# ML estimates for possibly hypothetical materials (not simulated directly)

ML-DFT (r2SCAN) run on orthorhombic BaUO₄ in #57, 300 K finished: isotopically pure lattice thermal conductivity = 2.6 W/(m K)
ML-r2SCAN+U run on Ti4IrPb9O16 in P-1 finished: estimated band gap = 0.7 eV